Q: What does ML-r2SCAN+rVV10 give for a hexagonal TaLu2B6(11-26) slab (P6/mmm)?
A: The vacuum work function is 3.8 eV.